Approximate values from a learned model for real and hypothetical materials (not first-principles results)

When CaLaPtZn [Amm2] is calculated with ML-r2SCAN meta-GGA, the light transmittance τv of a 10 nm layer is 40.8 %.